Estimates, from a fitted model

Columns: ML-estimated atomic volume Ω [Å³]; ML-estimated Debye temperature θ_D [K]; ML-estimated rigidity modulus [GPa]; ML-estimated thermal conductivity [W/(m K)]; ML-estimated formation enthalpy [eV/atom]
Dy5Ni2Sn4 (#55), 23.5, 261, 42.9, 6.8, -0.79
YGa3 (#221), 19.20, 273, 35.6, 46.6, -0.59
K3HPtTe2Cl2O6, 19.16, 204, 12.6, 0.78, -1.43
CoPH4O6, 8.80, 484, 31.5, 2.44, -1.54
K4Na5Ga2As5, 27.3, 241, 13.6, 1.16, -0.59
Cs3TlCl6, 34.7, 115, 5.2, 0.53, -1.75
K6Li3Cr5F24, 13.56, 413, 27.9, 1.66, -3.13
Si7Sb3Co2, 17.84, 411, 60, 17.3, -0.13
La0.4Al1.6SiO5 (#2), 10.22, 726, 94, 4.83, -3.43
Eu2Sr, 50.0, 123, 7.6, 3.06, -0.09
H12PbAu2C4N8, 11.89, 193, 7.0, 1.10, 0.05
MgH2C2BrN3, 13.82, 282, 11.2, 2.98, -0.34
Rb8Na2Al2Sn3S14, 29.1, 194, 10.1, 0.60, -1.26
GaFe4, 12.30, 394, 65, 27.5, -0.09
H0.9F0.1 (#227), 11.60, 178, 1.87, 3.16, -0.15
K9LaP4, 33.7, 221, 9.3, 0.90, -0.57